Compound	Functional	Remark	Electron barrier [eV]
Ti0.9Sm0.1O1.19N0.51/Ge gate stack	ML-r2SCAN with hybrid band edges	a learned potential made the glass; this method failed a lab check; 4f levels left out	0.82
Tm0.9La0.1O1.5/Si gate stack	ML-r2SCAN with hybrid band edges	a learned potential made the glass; this method failed a lab check; 4f levels left out	1.67
amorphous Si0.9Ca0.1O1.9 on GaN	ML-r2SCAN with hybrid band edges	a learned potential made the glass; this method failed a lab check	3.78
Lu2Hf2O7/GaN gate stack	ML-r2SCAN with hybrid band edges	a learned potential made the glass; this method failed a lab check	1.71